Estimates from a network trained on simulations for possibly hypothetical materials (not simulated directly).

According to ML-r²SCAN, the a-Al₂O₃–Pt₃Mg interface (remark: a learned potential made the glass) has a work per unit area to separate the interface without relaxation of 1.81 J/m2. At the ML-r²SCAN level, the a-HfSiO₄–crystalline TaC interface (remark: a learned potential made the glass) shows a work per unit area to separate the interface without relaxation of 1.28 J/m2.